Estimated by a model fitted to DFT

* hexagonal GaN, nearest-neighbour pair of As substituting for N and N substituting for Ga: ML-HSE06 binding energy of the complex formed via As_N(0) + N_Ga(0) → As_N–N_Ga(0) 1.96 eV
* tetragonal ZrO2, interstitial Ge in charge state 0: ML-estimated HSE06 long-range migration barrier 1.35 eV
* wurtzite ZnO, P occupying one O site adjacent to a single O vacancy: ML-HSE06 energy gain upon P_O(-1) + v_O(0) → P_O–v_O(-1) 0.35 eV
* CaF2 (Fm-3m), Al_Ca-P_Ca complex: estimated HSE06 neutral-state association energy 3.38 eV
* monoclinic HfO2, extra N atom between lattice sites as a nearest neighbour of the Cu interstitial: estimated HSE06 (remark: shallow levels aren't counted) E(+5/+4) − E_VBM 0.53 eV
* rock-salt MgO, one C atom in place of a host Mg atom in the first coordination shell of the P-on-O substitution: ML-predicted HSE06 (remark: shallow levels aren't counted) position of the +3/+1 level above the VBM 1.45 eV
* Ga2O3, Mo_Ga bound to a nearest-neighbour Ga vacancy in charge state 0, β-phase: ML-predicted HSE06 activation energy for migration 2.73 eV
* anatase TiO2, Bi in interstitial configuration carrying total charge +1: estimated r2SCAN migration barrier 1.14 eV
* zinc-blende GaAs, Hf-on-Ga substitution as a nearest neighbour of a vacancy left by a missing As atom: ML-HSE06 defect-pair binding energy for Hf_Ga(+1) + v_As(+1) → Hf_Ga–v_As(+2) 0.15 eV
* beta-Si3N4 (P63/m), first-neighbour pair formed by one Lu atom in place of a host Si atom and substitutional Mg on the Si site: ML-HSE06 (remark: shallow levels aren't counted) transition level below conduction band (0/-1) 4.71 eV
* 4H-SiC (P63mc), one Mn atom in an interstitial position with an empty Si lattice site as its nearest neighbour: surrogate HSE06 (remark: shallow levels aren't counted) +2/+1 level, VBM-referenced 0.47 eV
* InGaZnO4 (P2/m), As_Ga substitution next to a Mn atom at an interstitial site, an ordered alloy: ML-estimated HSE06 binding energy at E_F = the conduction band's bottom 0.57 eV
* HfZrO4 (Pc), complex of Sr at a Hf site and Sr replacing a Zr atom, an ordered alloy: ML-predicted HSE06 (remark: shallow levels aren't counted) ε(+1/0) referenced to the valence band edge 0.66 eV
* diamond cubic Si (Fd-3m), N_Si-Li_i complex: ML-estimated HSE06 pair binding energy at total charge +1 0.31 eV
* zinc-blende InP, Si on In's site next to interstitial Ni: surrogate HSE06 (remark: shallow levels aren't counted) transition level above valence band (+2/+1) 0.03 eV
* Au (Fm-3m), F in interstitial configuration, fcc: ML-estimated r2SCAN rate-limiting migration barrier 0.3 eV
* Cu2O (Pn-3m), interstitial Sb carrying total charge -1, cuprite: ML-estimated r2SCAN migration enthalpy 0.46 eV
* Al2O3, P_O–V_O pair with charge 0, θ-phase: ML-predicted r2SCAN hopping barrier for long-range diffusion 3.48 eV
* bixbyite Y2O3, nearest-neighbor pair of an oxygen interstitial and a sulfur atom occupying an oxygen site: ML-predicted HSE06 charge-conserving binding energy for S_O(+4) + O_i(0) → S_O–O_i(+4) 2.8 eV
* wurtzite AlN, 1NN complex of a single Ta atom replacing Al with Hf occupying one Al site: ML-predicted HSE06 pair binding energy at total charge +2 -0.19 eV
* rhombohedral LaAlO3, Ge on La's site next to Y on Al's site: ML-estimated HSE06 (remark: shallow levels aren't counted) +2/+1 thermodynamic level (from VBM) 0.35 eV
* BN (F-43m), interstitial Cu atom with charge +2, zinc-blende: surrogate r2SCAN migration energy 1.05 eV
* zinc-blende GaP, Pt on interstitial sites, q = 0: estimated r2SCAN hopping barrier for long-range diffusion 0.66 eV
* bixbyite In2O3, vacancy of O next to interstitial Cl: surrogate HSE06 binding energy (positive if they attract) (v_O(+1) + Cl_i(+1) + e⁻ → v_O–Cl_i(+1)) 0.61 eV
* C (Fd-3m), Ru hopping via vacancies, diamond-cubic, on C's site, paired with a vacancy of C, charge 0: ML-predicted r2SCAN migration barrier 8.02 eV
* bulk 2H-MoS2, extra H atom between lattice sites with Na at a site normally held by Mo as its nearest neighbour: surrogate HSE06 binding energy (positive if they attract) (Na_Mo(-2) + H_i(+1) → Na_Mo–H_i(-1)) 1.64 eV
* rutile GeO2, complex of a Ti_Ge substitution and the Ge vacancy: estimated HSE06 (remark: shallow levels aren't counted) -1/-2 thermodynamic level (from VBM) 1.72 eV
* alpha-quartz SiO2, nearest-neighbor pair of substitutional Ca on the Si sublattice and Al replacing a Si atom: ML-predicted HSE06 binding energy at E_F = the valence band's top 1.41 eV
* rutile SnO2, single Sr atom replacing Sn and Sn substituting for O side by side: surrogate HSE06 binding energy when E_F lies at mid-gap 4.63 eV
* rock-salt TiN, P_N-V_N pair: surrogate r2SCAN migration barrier 3.93 eV
* BeO (P63mc), B migration by the interstitial mechanism, wurtzite, charge +1: surrogate r2SCAN long-range migration barrier 1.26 eV
* tetragonal SrTiO3 (I4/mcm), nearest-neighbor pair of a Ni interstitial and Cl on the O site: ML-HSE06 binding energy of the pair in charge state +2 -0.12 eV